Surrogate-model predictions

Q: What does estimated HSE06 give for Al substituting for Hf immediately neighbouring a single O interstitial in monoclinic HfO2 (remark: shallow levels aren't counted)?
A: The (0/-1) level measured from the valence band maximum is 1.48 eV.